Rough figures, taken from calculations and perturbed at random.

Approximate r2SCAN | Sn migration by the interstitial mechanism in TiO2 (P42/mnm, rutile, charge +4) | upper limit on E$_{mig}$ for (0 0 1) in-plane diffusion | 1.50 eV
For Dy deposited on ZnTe(110) (remark: this method failed a lab check: a barrier's change between two contacts on one III–V crystal; this method failed a lab check: a barrier's change between two nitrides or other such compounds on Si or Ge; 4f levels left out), we find the approximate r²SCAN with HSE06 band edges hole Schottky barrier to be 0.9 eV.
If approximate r²SCAN+rVV10 with HSE06 band edges is used for the 2D heterostructure ZrSSe/HfSe$_{2}$ (remark: this method failed a lab check: barrier for holes), the resulting valence band lineup (HfSe$_{2}$ measured from ZrSSe) is 0.82 eV.
The approximate HSE06 with spin–orbit coupling value of the valence band lineup (In$_{0.3125}$Al$_{0.6875}$P measured from GaAs$_{0.75}$P$_{0.25}$) for the In$_{0.3125}$Al$_{0.6875}$P/GaAs$_{0.75}$P$_{0.25}$ interface, coherently strained to (001)-oriented GaAs is about -0.85 eV.
With approximate r²SCAN+rVV10, the interfacial work of separation for P63/mcm Zr5Al3C(10-10) on P63/mmc La(0001) is about 2.26 J/m^2.
For the ZnGa$_{2}$O$_{4}$(100) [Fd$\bar{3}$m]/HfO$_{2}$(001) [P4$_{2}$/nmc] heterojunction, approximate r²SCAN+rVV10 with HSE06 band edges gives the conduction band lineup (ZnGa$_{2}$O$_{4}$ measured from HfO$_{2}$) as -2.3 eV.
Here the E$_{b}$ (> 0 is attractive) for Sc$_{\mathrm{Zr}}^{0}$ + Y$_{\mathrm{Zr}}^{0}$ -> (Sc$_{\mathrm{Zr}}$–Y$_{\mathrm{Zr}}$)$^{0}$ for a Sc substitutional on Zr paired with an Y substitutional on Zr in m-ZrO$_{2}$ (remark: the host may rearrange around Sc_Zr–Y_Zr(0)) is given by approximate HSE06 as 1.6 eV.
Next is As on Te's site next to P on Te's site in zinc-blende CdTe (F-43m), where approximate HSE06 puts the E$_{b}$ (> 0 is attractive) for E$_{F}$ = E$_{v}$ + E$_{g}$/2 at about -0.7 eV.
The entry for Ge on (001)-oriented Si$_{0.25}$Ge$_{0.75}$ with B occupying Ge or Si lattice sites at the interface (1.59×10¹⁴ atoms/cm²) (remark: the alloy is an ordered stand-in) records the approximate r2SCAN energy at the substitutional site in the second Ge atomic layer relative to the main interface site as -0.05 eV.
